{"compound": "cubic Sr13Ca13Te2O2", "space_group": "Pm-3", "method": "ML-DFT-r2SCAN", "predicted band gap E_g [eV]": 0.00}
{"compound": "triclinic C24H16F4Br2Ag4", "space_group": "P-1", "method": "ML-DFT-HSE06", "predicted band gap E_g [eV]": 3.31}
{"compound": "orthorhombic La3Pt2Zn2Au4", "space_group": "Immm", "method": "ML-DFT-r2SCAN", "bulk modulus K [GPa]": 95}
{"compound": "glassy Y0.43Zr0.28Nb0.18La0.11O1.82", "method": "ML-DFT-r2SCAN", "remark": "a learned potential made the glass", "static relative permittivity": 22.2}
{"compound": "rhombohedral bismuth (Bi)", "space_group": "R-3m", "system": "isolated Co solute atom", "method": "ML-r2SCAN+rVV10", "solution energy E_sol (elemental solute reference) [eV]": 2.28}
{"compound": "glassy As0.54Se0.38Ge0.08", "method": "ML-DFT-HSE06", "remark": "a learned potential made the glass", "predicted bandgap without tail states [eV]": 1.95}
{"compound": "ML ZrS3 in contact with Au(100)", "method": "ML-r2SCAN+rVV10", "unrelaxed separation energy per unit area [J/m^2]": 0.63}
{"compound": "cubic In3Ga23(310)", "space_group": "Pm-3n", "method": "ML-DFT-r2SCAN", "specific surface energy [J/m^2]": 0.51}
{"compound": "Ba0.5Sr0.5Zr0.5Hf0.5O3/KSbO3 on Ba0.5Sr0.5TiO3(001)", "method": "an ML model of a dielectric-dependent hybrid with spin–orbit coupling", "remark": "this method failed a lab check", "conduction band offset E_c(KSbO3) − E_c(Ba0.5Sr0.5Zr0.5Hf0.5O3) [eV]": -4.04}
{"compound": "triclinic C26H38As4NiO4", "space_group": "P-1", "method": "ML-r2SCAN+rVV10", "effective mass of a hole (m*_h) [mₑ]": 15.9}
{"compound": "α-tantalum", "system": "isolated Y solute atom", "method": "ML-DFT-r2SCAN", "solution energy E_sol (elemental solute reference) [eV]": 2.10}
{"compound": "hexagonal PrPdSn(10-10)", "space_group": "P-62m", "method": "ML-DFT-r2SCAN", "E_vac − E_F [eV]": 3.05}
{"compound": "orthorhombic Y3BiO(201)", "space_group": "Cmcm", "method": "ML-r2SCAN+rVV10", "E_vac − E_F [eV]": 3.28}
{"compound": "tetragonal Pd2Mn5InB2", "space_group": "P4/mbm", "method": "ML-DFT-r2SCAN", "plasma frequency [eV]": 2.93}
{"compound": "glassy S0.3Se0.25Si0.23Te0.22", "method": "an ML model of a learned potential", "density [g/cm^3]": 3.16}
{"compound": "glassy Ta0.51H0.49 (2.229 g/cc)", "method": "ML-r2SCAN+rVV10", "remark": "a learned potential made the glass", "modulus of elasticity in tension [GPa]": 186}